1. RbThAgPo3 (Cmcm): ML-r²SCAN+rVV10 predicted direct band gap 1.40 eV
2. monoclinic Cs₃Sc₂BiTe₆ (C2/m): ML-r²SCAN+rVV10 ΔHf (incl. SOC) -1.21 eV/atom
3. K4Ga6Sb3P9 (I23), P vacancy, in the growth that favours it most: ML-r²SCAN+rVV10 with HSE06 band edges (remark: further charges may be stable) ΔEf(q = +1) with the Fermi energy at the VBM 1.24 eV
4. rhombohedral Ca₃InBO₆ (R3̄c): ML-DFT-r2SCAN hole effective mass along [001] 3.0 mₑ